Pt2CoTi in I4/mmm, no. 139, neutral Co vacancy defect, Co-rich | ML-r2SCAN meta-GGA | ΔEf 1.29 eV
Au(110) contact to ML SnO | ML-r²SCAN+rVV10 | work of adhesion W_adh for rigid separation 1.25 J m⁻²
amorphous GaSiTe (atomic ratio Ga:Si:Te = 18:13:69) | ML-HSE06 hybrid DFT (remark: a learned potential made the glass) | predicted band gap excluding tail states 1.52 eV
K2Mg5Sn2Ge2O13 in Pnma | ML-r2SCAN meta-GGA (remark: without LO-TO splitting) | highest Γ-point phonon frequency 824 cm⁻¹
Si3N4 in Fd-3m, Al on Si's site, in the growth that favours it most | ML-r²SCAN with HSE06 band edges (remark: further charges may be stable) | midgap formation energy 0.86 eV
CrMg19I20 in P42/mmc, no. 131 | ML-r²SCAN+U (remark: without LO-TO splitting) | highest Γ-point phonon frequency 317 cm⁻¹
CdCaSrF6 in P312, no. 149 | ML-r²SCAN+U | shear modulus μ 21.4 GPa
Hf4C3Br2 in P-3m1 | ML-DFT (PBEsol) | room-temperature resistivity 39.3 μΩ·cm
Ti2BiO6 in P-31m, no. 162 | ML-r2SCAN meta-GGA | E_form -2.53 eV atom⁻¹
(10-10)-oriented LiRb2C6N9 surface in P63/m, no. 176, from the bulk band edges | ML-HSE06 hybrid DFT | ionization potential (IP) 6.48 eV
HfRaO3 in Pm-3m, no. 221 | ML-r2SCAN meta-GGA | electronic dielectric permittivity εel (r2SCAN meta-GGA) 4.41
CoMgSi2O6 in C2, no. 5, T/K = 300 | ML-r²SCAN+U | lattice thermal conductivity without isotope scattering 8.0 W/(m K)